Surrogate-model predictions

With ML-predicted HSE06, we obtain for the first-neighbour pair formed by Cu at an interstitial site and one Cu atom in an interstitial position in monoclinic HfO2 a binding energy (positive if they attract) (Cu_i(+2) + Cu_i(+2) → Cu_i–Cu_i(+4)) of -0.65 eV.

With estimated HSE06, we obtain for the Sr_Si-V_Si pair in α-quartz SiO2 a fixed-charge binding energy (q = +1) of 4.59 eV.

With ML-predicted HSE06, we obtain for the Cu_i defect with the Cl-on-O substitution as its nearest neighbour in sapphire (Al2O3) a stabilization energy of the pair in Cl_O(-1) + Cu_i(-1) → Cl_O–Cu_i(-2) of 0.85 eV.

Calculations on the nearest-neighbour configuration of the Cl_O substitutional defect and Si on the O sublattice in beta-Ga2O3 [C2/m] with surrogate HSE06 yield a binding energy in the neutral charge state of 1.12 eV.

Calculations on an interstitial N atom in the first coordination shell of Sb occupying one Zr site in ZrSiO4 [I41/amd] with ML-predicted HSE06 yield a binding energy (positive if they attract) (Sb_Zr(+1) + N_i(-1) → Sb_Zr–N_i(0)) of 0.87 eV.

Calculations on Mg on Al's site next to a vacancy of As in zinc-blende AlAs with ML-HSE06 yield a binding energy of the complex formed via Mg_Al(-1) + v_As(+3) → Mg_Al–v_As(+2) of 1.47 eV.

With surrogate HSE06, we obtain for a complex of interstitial Be and interstitial H in cubic Sc2O3 a binding energy (positive if they attract) (between neutral defects) of 2.98 eV.

With surrogate HSE06, we obtain for substitutional La on the Si site in the first coordination shell of a single Cl interstitial in sinoite (Si2N2O) a charge-conserving binding energy for La_Si(-1) + Cl_i(+1) → La_Si–Cl_i(0) of 1.92 eV.